compound, symmetry, method, conduction-band effective mass [m_0]
triclinic AgCu₃Gd₄Ca₄Se₈S₄, P-1, ML-DFT-r2SCAN, 0.88
trigonal Ta₃₂ZnBa₇O₈₈, P312, ML-DFT-r2SCAN, 2.25
trigonal Ag₂SiF₆, P-3m1, ML-r²SCAN+rVV10, 0.54
triclinic C₁₆H₁₄BrTiO₄, P-1, ML-r²SCAN+rVV10, 11.9
C8H6O5Pd, Pca21, ML-r²SCAN+rVV10, 5.8
monoclinic CaSr₅S₆, C2/m, ML-r²SCAN+rVV10, 0.42
triclinic La₁₀H₂₂ZnN₄O₁₆P₄, P-1, ML-r²SCAN+U+rVV10, 5.6
orthorhombic CdAl₂GeSbN₁₃, Cmc2₁, ML-r²SCAN+rVV10, 1.32
rhombohedral Nb₂Mg₃Na₂O₉, R32, ML-DFT-r2SCAN, 2.28
triclinic C₁₁H₂₀Cl₃AgB₂, P-1, ML-r²SCAN+rVV10, 3.2
orthorhombic C₇H₄Ag₂N₆, P2₁2₁2₁, ML-r²SCAN+rVV10, 4.6
monoclinic C₁₁H₁₁P₃O, P2₁, ML-r²SCAN+rVV10, 4.9
monoclinic Ba₄KF₁₀, Cm, ML-DFT-r2SCAN, 11.7
RbMgCl3, P1, ML-r²SCAN+U+rVV10, 0.40
rhombohedral NaClC₂, R-3m, ML-r²SCAN+rVV10, 0.65
triclinic Fe₄La₁₁O₂₆, P-1, ML-DFT-HSE06, 4.6
marcasite-type OsTe₂, -, ML-DFT-r2SCAN, 0.52
tetragonal Na₄OIBr, I4mm, ML-DFT-r2SCAN, 0.34
rhombohedral InZnCaRbBr₆, R3c, "ML-HSE06 with spin-orbit coupling where it matters, over all directions", 0.87
orthorhombic C₄H₈Ga₂O₄, Pbca, ML-r²SCAN+rVV10, 1.13
Ba5SrTe2O12, P-1, ML-r²SCAN+rVV10, 0.57
monoclinic C₁₀F₁₀Br₈, P2₁/c, ML-r²SCAN+rVV10, 3.9
trigonal NaRbSeBr₆, P312, ML-r²SCAN+rVV10, 2.08
orthorhombic Si₅Tc₅F₂₄, P2₁2₁2₁, ML-r²SCAN+rVV10, 39
trigonal Bi₃Na₂₅O₁₈, P-3, ML-r²SCAN+rVV10, 0.84
cubic TlCs₃F₆, Pn-3, ML-DFT-r2SCAN, 0.84
triclinic C₆H₂₄F₂N₁₂O₁₀Sb₂, P1, ML-r²SCAN+rVV10, 2.51
BaAg2GeS4, I222, ML-DFT-r2SCAN, 0.30
tetragonal Nb₂Ti₂Y₂Ba₃O₁₅, P-42m, ML-DFT-r2SCAN, 0.94
cubic ZnTa₂SrAs₂S₆O₆, Fm-3m, ML-DFT-r2SCAN, 0.70
YAlO2Cl2, P4mm, ML-r²SCAN+rVV10, 0.66
monoclinic RhSr₂F₈, C2/m, ML-DFT-r2SCAN, 21.9